Properties predicted by machine learning for materials that may not exist (not calculations):

- MgSiN2 in Pna21, no. 33: ML-r2SCAN meta-GGA polaron effective mass m*p (electron) 0.397 m0
- SrAgScSe3 in P21/m, no. 11: ML-r2SCAN meta-GGA polaron effective mass m*p (electron) 0.77 m0
- Ba3Ca3Al2P6 in R3: ML-r2SCAN meta-GGA polaron effective mass m*p (electron) 1.10 m0
- GeSi3S8 in P3221: ML-r2SCAN meta-GGA polaron effective mass m*p (electron) 1.13 m0
- BaBe3O4 in P-62c, no. 190: ML-r2SCAN meta-GGA polaron effective mass m*p (electron) 0.96 m0
- Nd2O2(ZrN2) in P-3m1, no. 164: ML-r2SCAN meta-GGA polaron effective mass m*p (electron) 0.71 m0
- Sr4Ta2S9 in P63/m, no. 176: ML-r2SCAN meta-GGA polaron effective mass m*p (electron) 3.50 m0
- SiAg2TeS3O3 in R3: ML-r2SCAN meta-GGA polaron effective mass m*p (electron) 0.76 m0
- LaGeSbO6 in P312: ML-r2SCAN meta-GGA polaron effective mass m*p (electron) 0.73 m0
- Zr2Sc6Ag2GeS15 in P63, no. 173: ML-r2SCAN meta-GGA polaron effective mass m*p (electron) 1.63 m0
- CaMg3Te3Se in R3, no. 146: ML-r2SCAN meta-GGA polaron effective mass m*p (electron) 0.330 m0
- CaSrNb2O7 in Immm, no. 71: ML-r2SCAN meta-GGA polaron effective mass m*p (electron) 1.33 m0
- BaZn7Se8 in F-43m, no. 216: ML-r2SCAN meta-GGA polaron effective mass m*p (electron) 0.156 m0
- Tl2YInI6 in R3, no. 146: ML-r2SCAN+rVV10 and r2SCAN polaron effective mass m*p (electron) 1.87 m0
- MgGa2Te2Se2 in C2, no. 5: ML-r2SCAN+rVV10 and r2SCAN polaron effective mass m*p (electron) 0.275 m0
- Zn3O2(CO3) in C2: ML-r2SCAN meta-GGA polaron effective mass m*p (electron) 0.66 m0
- Cs6HCl3F2 in C2/m, no. 12: ML-r2SCAN meta-GGA polaron effective mass m*p (electron) 2.17 m0
- Ra2SrWO6 in R-3, no. 148: ML-r2SCAN meta-GGA polaron effective mass m*p (electron) 1.74 m0
- Pr4O4S3 in Amm2, no. 38: ML-r2SCAN meta-GGA polaron effective mass m*p (electron) 0.67 m0
- MoSc2 in Pa-3, no. 205: ML-r2SCAN meta-GGA polaron effective mass m*p (electron) 1.24 m0
- CsRb2YNb2O8 in P-3m1, no. 164: ML-r2SCAN meta-GGA polaron effective mass m*p (electron) 2.42 m0
- AcCdSbO in P4/nmm, no. 129: ML-r2SCAN meta-GGA polaron effective mass m*p (electron) 0.301 m0
- Al4N2Te2S in C2/m, no. 12: ML-r2SCAN meta-GGA polaron effective mass m*p (electron) 0.57 m0
- LaSi3N5 in P212121, no. 19: ML-r2SCAN meta-GGA polaron effective mass m*p (electron) 6.4 m0